Machine-learning estimates, not calculations

compound, functional, remark, work of separation [J/m²]
orthorhombic Gd3NbO7(010) grown on monoclinic Zn3Mo2O9(001), ML-predicted r2SCAN+rVV10, -, 1.75
tetragonal TiAlN2(001) [rock salt (100)] grown on P-Ti3AlC(111), ML-predicted r2SCAN+rVV10, -, 3
hexagonal Pt2B(0001) grown on hexagonal YCu5(0001), ML-predicted r2SCAN+rVV10, -, 4.43
Pnma ZrGe(001) on Cmcm NiB(110), ML-predicted r2SCAN+rVV10, -, 3.4
hexagonal Mg(10-10) grown on tetragonal CoSn2(110), ML-predicted r2SCAN+rVV10, -, 1.67
hexagonal NbB2(10-11) grown on antifluorite Na2Te(111), ML-predicted r2SCAN+rVV10, this method failed a lab check: work of separation, 0.69
I4/mcm Hf2Si(001) on P4/nmm BaHI(001), ML-predicted r2SCAN+rVV10, this method failed a lab check: work of separation, 0.74
R3c BiAlO3(11-20) on Pm-3m LaAlO3(110), ML-predicted r2SCAN+rVV10, -, 3.69